Estimates, from a fitted model

# ML-estimated hardness H [GPa]; ML-estimated energy of formation [eV/atom]; ML-estimated volume per atom [Å³]; ML-estimated highest phonon frequency [cm-1]; ML-estimated bulk modulus [GPa]
Ta0.8V0.2C 34.5, -0.69, 10.7, 720, 330
NaTaY2O6 7.5, -3.40, 12.8, 761, 121
Hf0.35Zr0.65B2 20.0, -1.09, 10.0, 807, 241
Hf3PN2 17.1, -1.71, 13.3, 535, 225
Tm2Ru21O6 6.1, -0.51, 13.4, 462, 248
Ti0.6Ta0.4C 31.8, -0.94, 10.6, 703, 278
GaBLi 6.8, -0.22, 12.3, 790, 81
EuY3Mg2H15 4.97, -0.54, 10.3, 1527, 60
SrNdCuS2.92Se0.08 2.84, -1.91, 23, 289, 60
LaO6 2.64, -1.20, 14.9, 1298, 34.9
Sn0.51In0.34Sb0.12As0.035Co [P63/mmc] 7.8, -0.12, 16.2, 285, 133
Zr3CoSnMoC4 7.8, -0.61, 13.3, 693, 191
Hf2Ir2Ni4B 9.7, -0.70, 12.9, 488, 242
Co3Ge 5.2, -0.13, 11.4, 275, 192
Li2Bi8S13 1.15, -0.47, 24, 330, 44.9
Yb2Nd6Cl2O11 7.0, -3.62, 16.6, 607, 102
ZrNi12 3.55, -0.18, 11.6, 309, 190
Ta3Ge [Pm-3n] 9.0, -0.23, 17.1, 205, 199
Ta2AuC 6.0, -0.43, 14.4, 612, 250
Mg9CuNi10 3.60, -0.17, 14.3, 324, 96
SiBBe 16.7, -0.03, 10.4, 796, 137
Zr2.49Ni2Sn0.51 [P42/mnm] 8.9, -0.59, 17.5, 253, 135
SrSm0.95Dy0.05CuS3 2.78, -1.91, 22, 290, 61
Pt4FeSi3 6.9, -0.57, 14.1, 406, 215
Ni0.4Fe0.4Cr0.178Mn0.022 2.04, -0.05, 11.9, 301, 163
Mn4Co2Pr5 2.63, -0.06, 23, 237, 49.0
Ru0.51W0.49C 19.0, -0.05, 10.2, 751, 365
Y2SeO2 6.0, -3.57, 17.1, 443, 114
Hf0.51V0.49B2 22.7, -0.88, 8.8, 909, 249
AlBPd [Cmcm] 9.8, -0.42, 12.0, 656, 171
Nb3N [Cmcm] 9.4, -0.68, 14.6, 612, 230
NdSn2Ru [Cmcm] 3.61, -0.62, 22, 216, 94